Surrogate-model predictions

crystal	theory	work of separation (WoS) [J m⁻²]
Pm-3m LaMg(110) on P63/mmc Ta4AlC3(0001)	surrogate r²SCAN+rVV10	2.88
R-3m RbTbSe2(10-11) on P-3m1 CaCd2P2(10-11)	surrogate r²SCAN+rVV10	0.59